Surrogate-model predictions

At the ML-predicted r2SCAN+rVV10 level, Ag(111) with a NdCd(110) overlayer shows an interfacial work of separation of 2.01 J/m^2.
At the ML-predicted r2SCAN+rVV10 level, Pt(111) on RuB2(110) (ruthenium diboride structure) (remark: this method has passed no lab check, and failed one on pairs that react) shows an interfacial work of separation of 4.3 J/m^2.